Task: estimate the ML-r²SCAN result for HfZrTiPtO8 in No. 109 (remark: without LO-TO splitting).
Answer: highest-frequency Γ mode without LO–TO splitting 789 cm^-1

Task: estimate the ML-r²SCAN result for Na2Nd2PtO6 in No. 5 (remark: without LO-TO splitting).
Answer: highest-frequency Γ mode without LO–TO splitting 591 cm^-1

Q: What does ML-r2SCAN+U give for La2Mo2O7 in I41/a (remark: without LO-TO splitting)?
A: The highest-frequency Γ mode without LO–TO splitting is 681 cm^-1.

Q: What does ML-r2SCAN+rVV10 give for Zn3O2Te in No. 4 (remark: without LO-TO splitting)?
A: The highest-frequency Γ mode without LO–TO splitting is 513 cm^-1.

Q: What does ML-r2SCAN+U give for Ta3CrMoO10 in C2/c (remark: without LO-TO splitting)?
A: The highest-frequency Γ mode without LO–TO splitting is 842 cm^-1.

Q: What does ML-r²SCAN give for ScInAgAs2O8 in P-1 (remark: without LO-TO splitting)?
A: The highest-frequency Γ mode without LO–TO splitting is 880 cm^-1.

Task: estimate the ML-r2SCAN+U result for CdCrO3 in No. 62 (remark: without LO-TO splitting).
Answer: highest-frequency Γ mode without LO–TO splitting 709 cm^-1

Task: estimate the ML-r²SCAN result for Ba6AuIn7O16 in I-42d (remark: without LO-TO splitting).
Answer: highest-frequency Γ mode without LO–TO splitting 673 cm^-1

Q: What does ML-r²SCAN give for Tl2CaF4 in No. 139 (remark: without LO-TO splitting)?
A: The highest-frequency Γ mode without LO–TO splitting is 403 cm^-1.

Q: What does ML-r²SCAN give for MgZnSi2N4 in No. 1 (remark: without LO-TO splitting)?
A: The highest-frequency Γ mode without LO–TO splitting is 916 cm^-1.

Task: estimate the ML-r2SCAN+rVV10 result for ZnAl2Te4 (zinc aluminum telluride) in No. 9 (remark: without LO-TO splitting).
Answer: highest-frequency Γ mode without LO–TO splitting 344 cm^-1

Q: What does ML-r²SCAN give for CsPt2S3 in P4212 (remark: without LO-TO splitting)?
A: The highest-frequency Γ mode without LO–TO splitting is 397 cm^-1.

Q: What does ML-r²SCAN give for BaHfNb2InAg3O11 in No. 36 (remark: without LO-TO splitting)?
A: The highest-frequency Γ mode without LO–TO splitting is 838 cm^-1.

Task: estimate the ML-r²SCAN result for Mg2MnH6 in No. 225 (remark: without LO-TO splitting).
Answer: highest-frequency Γ mode without LO–TO splitting 1930 cm^-1

Q: What does ML-r2SCAN+U+rVV10 give for CrOCl in I4/mmm (remark: without LO-TO splitting)?
A: The highest-frequency Γ mode without LO–TO splitting is 637 cm^-1.

Task: estimate the ML-r²SCAN result for SnP4O12 in No. 60 (remark: without LO-TO splitting).
Answer: highest-frequency Γ mode without LO–TO splitting 1410 cm^-1

Q: What does ML-r²SCAN give for Be6SiO8 in P-1 (remark: without LO-TO splitting)?
A: The highest-frequency Γ mode without LO–TO splitting is 1009 cm^-1.

Q: What does ML-r2SCAN+U give for Ti2Sb3P3O15 in No. 10 (remark: without LO-TO splitting)?
A: The highest-frequency Γ mode without LO–TO splitting is 1186 cm^-1.

Task: estimate the ML-r2SCAN+U result for CdCuTiO4 in No. 74 (remark: without LO-TO splitting).
Answer: highest-frequency Γ mode without LO–TO splitting 687 cm^-1

Task: estimate the ML-r2SCAN+rVV10 result for Pr4HgSe3 in No. 139 (remark: without LO-TO splitting).
Answer: highest-frequency Γ mode without LO–TO splitting 178 cm^-1

Task: estimate the ML-r2SCAN+U result for CaMo2CrO6 in P63/m (remark: without LO-TO splitting).
Answer: highest-frequency Γ mode without LO–TO splitting 719 cm^-1

Q: What does ML-r²SCAN give for CeZr7O16 in No. 12 (remark: without LO-TO splitting)?
A: The highest-frequency Γ mode without LO–TO splitting is 733 cm^-1.

Q: What does ML-r²SCAN give for HoWSi4 in No. 55 (remark: without LO-TO splitting)?
A: The highest-frequency Γ mode without LO–TO splitting is 461 cm^-1.

Q: What does ML-r2SCAN+rVV10 give for K2In4HgSe6 in No. 141 (remark: without LO-TO splitting)?
A: The highest-frequency Γ mode without LO–TO splitting is 233 cm^-1.

Q: What does ML-PBE0 give for YBO3 in P-62c (remark: without LO-TO splitting)?
A: The highest-frequency Γ mode without LO–TO splitting is 1352 cm^-1.

Task: estimate the ML-r²SCAN result for Cs3TlSe3 in C2/m (remark: without LO-TO splitting).
Answer: highest-frequency Γ mode without LO–TO splitting 204 cm^-1

Q: What does ML-HSE06 give for CaC2O5 in No. 8 (remark: without LO-TO splitting)?
A: The highest-frequency Γ mode without LO–TO splitting is 1709 cm^-1.

Task: estimate the ML-r2SCANh result for Ca4MgO5 in No. 156 (remark: without LO-TO splitting).
Answer: highest-frequency Γ mode without LO–TO splitting 611 cm^-1

Q: What does ML-r²SCAN give for BaAc9ON8H in No. 83 (remark: without LO-TO splitting)?
A: The highest-frequency Γ mode without LO–TO splitting is 552 cm^-1.

Q: What does ML-r²SCAN give for AlSnSbO6 in P-31c (remark: without LO-TO splitting)?
A: The highest-frequency Γ mode without LO–TO splitting is 774 cm^-1.

Q: What does ML-r2SCANh give for Ca3MgTa2S9 in No. 166 (remark: without LO-TO splitting)?
A: The highest-frequency Γ mode without LO–TO splitting is 423 cm^-1.

Task: estimate the ML-r²SCAN result for BaY2CuO5 in Pnma (remark: without LO-TO splitting).
Answer: highest-frequency Γ mode without LO–TO splitting 608 cm^-1